Estimates for ideal, clean interfaces

## R-3m LiRhO2(0001) on F-43m GaN(111)A
ML-estimated r2SCAN+rVV10 results
interfacial work of separation: 2.54 J/m²

## ilmenite-type CaSnO₃ (0001)/palmierite-type Ba₃P₂O₈ (0001)
ML-estimated r2SCAN+rVV10 results
interfacial work of separation: 1.53 J/m²

## Fm-3m BaO(100) on Pa-3 PtP2(100)
ML-estimated r2SCAN+rVV10 results
interfacial work of separation: 1.28 J/m²

## orthorhombic FeAl₆ (100)/monoclinic BaBiO₃ (111)
ML-estimated r2SCAN+rVV10 results
remark: this method failed a lab check: work of separation
interfacial work of separation: 3.71 J/m²

## tetragonal Sn (100)/tetragonal InGaP₂ (112) [zincblende (110)]
ML-estimated r2SCAN+rVV10 results
remark: this method failed a lab check: work of separation
interfacial work of separation: 0.79 J/m²

## C15 LuIr₂ (100)/cubic MgPd (111)
ML-estimated r2SCAN+rVV10 results
interfacial work of separation: 3.22 J/m²

## cubic FeSi (100)/cubic LuNiSb (100)
ML-estimated r2SCAN+rVV10 results
interfacial work of separation: 3.46 J/m²

## B2 TiTc (100)/rhombohedral Al₂O₃ (011̄2)
ML-estimated r2SCAN+rVV10 results
remark: this method failed a lab check: work of separation
interfacial work of separation: 1.59 J/m²